Machine-learning estimates, not calculations

Compound  Theory  Remark  Work of separation [J/m²]
Hf(10-11) on AgAlTe₂(103)  ML-estimated r2SCAN+rVV10  this method failed a lab check: work of separation  2.33
PdCoO₂(01-12) on Ti₂InN(0001)  ML-estimated r2SCAN+rVV10  -  4.56
Au(111) on PtTe₂(0001)  ML-estimated r2SCAN+rVV10  -  1.13
P21/m ZrSe3(001) on R-3c CaCO3(10-14)  ML-estimated r2SCAN+rVV10  -  0.26
Cr₃C₂(001) on CuInSe₂(103)  ML-estimated r2SCAN+rVV10  this method failed a lab check: work of separation  2.64
Ho₂O₂Se(0001) on CaZnF₄(112)  ML-estimated r2SCAN+rVV10  -  1.37
In(001) on SmRh(100)  ML-estimated r2SCAN+rVV10  -  2.89
Sc₂O₂S(0001) on Pb₃O₄(110)  ML-estimated r2SCAN+rVV10  -  0.54
I4/mcm KInTe2(211) on Fm-3m KCl(100)  ML-estimated r2SCAN+rVV10  -  0.23
Cu₃Ge(001) on Na(100)  ML-estimated r2SCAN+rVV10  -  1.29
Pnma CaZrO3(010) on R-3m CaCN2(11-20)  ML-estimated r2SCAN+rVV10  -  1.06
Rh₂S₃(010) on LaYO₃(001)  ML-estimated r2SCAN+rVV10  -  1.55
NbP(103) on InBO₃(10-14)  ML-estimated r2SCAN+rVV10  this method failed a lab check: work of separation  0.98
ZrTe₃(001) on Sb₂Se₃(100)  ML-estimated r2SCAN+rVV10  this method failed a lab check: work of separation  0.26
P-3m1 PtSe2(0001) on R-3m B(10-11)  ML-estimated r2SCAN+rVV10  this method failed a lab check: work of separation  1.66
Pm-3m HoRh(110) on Fm-3m Co2MnSi(110)  ML-estimated r2SCAN+rVV10  -  3.25
YRh₂(111) on SrSe(100)  ML-estimated r2SCAN+rVV10  this method failed a lab check: work of separation  1.42
WC(10-10) on V₃B₂(201)  ML-estimated r2SCAN+rVV10  -  5.63
Pnma Pt2Ge3(001) on P4/nmm BaHI(001)  ML-estimated r2SCAN+rVV10  this method failed a lab check: work of separation  0.34
ScSi(010) on BaZnF₄(110)  ML-estimated r2SCAN+rVV10  this method failed a lab check: work of separation  1.51
monoclinic Ga₂O₃(100) on SnO₂(100)  ML-estimated r2SCAN+rVV10  -  0.41
ScS(100) on GdGaO₃(001)  ML-estimated r2SCAN+rVV10  this method failed a lab check: work of separation  1.84
Hf₃Si₂(111) on Na₂S(110)  ML-estimated r2SCAN+rVV10  this method failed a lab check: work of separation  1.25
Pm-3m SrTl(110) on I-42d AgInS2(110)  ML-estimated r2SCAN+rVV10  this method failed a lab check: work of separation  1.47